Estimates, from a fitted model

Each compound, then its ML-estimated band gap [electronvolts]
Cs₆Ag₁₃Te₈In₅S₉: 1.65
Hg₃MgTe₄: 0.42
SnGaNaS₄: 2.78
ZnS₀.₉₇Te₀.₀₃: 3.48
GaAs₀.₈₄Bi₀.₁₆: 0.57
Ba0.6Sr0.4O: 4.57
TaCa₂N₃: 2.73
Mg₀.₅₈Be₀.₄₂O: 8.26
VMg₂YN₄ (space group Pmn2₁, No. 31): 2.45
Na2MnSi2Se6 (space group I4/mcm): 2.32
SrSiAg2Se4: 1.60
Zn₁.₇₅Ca₀.₂₅SbN₃ (space group Cmc2₁, No. 36): 1.88
Sm₃BSe₃O₃: 2.00
Au₀.₀₀₃₇Si₀.₀₄₂₃Ge₀.₉₄₅Ag₀.₀₀₉: 0.71
ZnCu₁.₇₁Ag₀.₂₉SnS₄: 1.49
Rb₁.₅Al₀.₅S₁.₉: 3.24